Machine-learning estimates, not calculations

| crystal | functional | remark | result |
|---|---|---|---|
| P6/mmm VB2(10-11) on Fddd Ag2SO4(001) | surrogate r²SCAN+rVV10 | this method failed a lab check: work of separation | ideal work of separation (W_sep) 1.3 J/m2 |
| PdSi(011) [Pnma]/C(111) [Fd-3m] stack | surrogate r²SCAN+rVV10 | this method failed a lab check: work of separation | ideal work of separation (W_sep) 3.7 J/m2 |
| CdTe(110) [F-43m]/TbVO4(100) [I41/amd] stack | surrogate r²SCAN+rVV10 | - | ideal work of separation (W_sep) 0.5 J/m2 |
| V(110)/Nb2C(01−11) (anti-CdI2 structure) | surrogate r²SCAN+rVV10 | this method has passed no lab check, and failed one on pairs that react | separation work 4.7 J/m2 |
| LaPt2(111) [Fd-3m]/ZrIr3(111) [Pm-3m] stack | surrogate r²SCAN+rVV10 | - | ideal work of separation (W_sep) 4.1 J/m2 |
| HoMg(110) [Pm-3m]/Ba3P2O8(0001) [R-3m] stack | surrogate r²SCAN+rVV10 | this method failed a lab check: work of separation | ideal work of separation (W_sep) 0.7 J/m2 |
| Nb2AlC(0001) [P63/mmc]/Co(0001) [P63/mmc] stack | surrogate r²SCAN+rVV10 | - | ideal work of separation (W_sep) 5.1 J/m2 |
| NbSi2(10-10) [P6222]/LaCuOSe(102) [P4/nmm] stack | surrogate r²SCAN+rVV10 | this method failed a lab check: work of separation | ideal work of separation (W_sep) 1.7 J/m2 |
| SrCl2(111) [Fm-3m]/In2Ge2O7(010) [C2/m] stack | surrogate r²SCAN+rVV10 | - | ideal work of separation (W_sep) 0.9 J/m2 |
| TaN(11-20) [P-6m2]/AgGaTe2(101) [I-42d] stack | surrogate r²SCAN+rVV10 | this method failed a lab check: work of separation | ideal work of separation (W_sep) 1.7 J/m2 |
| Mg(0001)/TaN(11−20) (ε-TaN structure) | surrogate r²SCAN+rVV10 | this method has passed no lab check, and failed one on pairs that react | separation work 2 J/m2 |
| TaP(101) [I41md]/SrBi2O4(100) [C2/m] stack | surrogate r²SCAN+rVV10 | this method failed a lab check: work of separation | ideal work of separation (W_sep) 1 J/m2 |
| Cmcm TiSi2(010) on R-3m TlSbTe2(11-20) | surrogate r²SCAN+rVV10 | this method failed a lab check: work of separation | ideal work of separation (W_sep) 1.4 J/m2 |
| YPt3(100) [Pm-3m]/V2Se9(110) [C2/c] stack | surrogate r²SCAN+rVV10 | this method failed a lab check: work of separation | ideal work of separation (W_sep) 2 J/m2 |
| Ti6O(0001) [P-31c]/Ga(001) [Cmce] stack | surrogate r²SCAN+rVV10 | - | ideal work of separation (W_sep) 3.4 J/m2 |
| Cmcm ScSi(111) on P63/mmc Co(0001) | surrogate r²SCAN+rVV10 | - | ideal work of separation (W_sep) 3.4 J/m2 |
| BiInO3(010) [Pna21]/ZrOS(110) [P213] stack | surrogate r²SCAN+rVV10 | - | ideal work of separation (W_sep) 1.8 J/m2 |
| Ce(001)/ZrSi(111) (FeB structure) | surrogate r²SCAN+rVV10 | this method has passed no lab check, and failed one on pairs that react | separation work 2.7 J/m2 |
| PtSi(011) [Pnma]/Pt2Ge3(001) [Pnma] stack | surrogate r²SCAN+rVV10 | - | ideal work of separation (W_sep) 2.7 J/m2 |
| Ag(110) [Fm-3m]/ScB12(110) [Fm-3m] stack | surrogate r²SCAN+rVV10 | - | ideal work of separation (W_sep) 2.4 J/m2 |
| P4/mmm CoPt(001) on R-3m Ba3As2O8(01-12) | surrogate r²SCAN+rVV10 | this method failed a lab check: work of separation | ideal work of separation (W_sep) 0.8 J/m2 |
| La(111)/ZrO2-terminated BaZrO3(001) (cubic perovskite structure) | surrogate r²SCAN+rVV10 | this method failed a lab check: a work of adhesion's change between two substrates | separation work 1.7 J/m2 |
| Fm-3m Cs2TeCl6(110) on F-43m AlSb(110) | surrogate r²SCAN+rVV10 | - | ideal work of separation (W_sep) 0.7 J/m2 |
| Cmcm ScGe(001) on P-3m1 Ag2F(10-10) | surrogate r²SCAN+rVV10 | - | ideal work of separation (W_sep) 2.5 J/m2 |
| Fe(110)/MgB-terminated MgB2(10−14) (aluminium diboride structure) | surrogate r²SCAN+rVV10 | this method has passed no lab check, and failed one on pairs that react | separation work 3.4 J/m2 |
| Li(110)/VN(001) (rock salt structure) | surrogate r²SCAN+rVV10 | this method has passed no lab check, and failed one on pairs that react | separation work 1.9 J/m2 |
| Bi(01-12) [R-3m]/ZnPtF6(12-32) [R-3] stack | surrogate r²SCAN+rVV10 | this method failed a lab check: work of separation | ideal work of separation (W_sep) 0.7 J/m2 |
| Re(0001)/BaWO4(001) (scheelite structure) | surrogate r²SCAN+rVV10 | this method failed a lab check: a work of adhesion's change between two substrates | separation work 0.8 J/m2 |
| VNi3(101) [I4/mmm]/TaIrTe4(001) [Pmn21] stack | surrogate r²SCAN+rVV10 | - | ideal work of separation (W_sep) 2 J/m2 |
| NbGe2(10-10) [P6222]/PtSe2(0001) [P-3m1] stack | surrogate r²SCAN+rVV10 | - | ideal work of separation (W_sep) 1.2 J/m2 |
| TaS2(0001) [P63/mmc]/ScGe(001) [Cmcm] stack | surrogate r²SCAN+rVV10 | - | ideal work of separation (W_sep) 1.4 J/m2 |
| TiRu(100) [Pm-3m]/SrY2O4(001) [Pnma] stack | surrogate r²SCAN+rVV10 | this method failed a lab check: work of separation | ideal work of separation (W_sep) 1.9 J/m2 |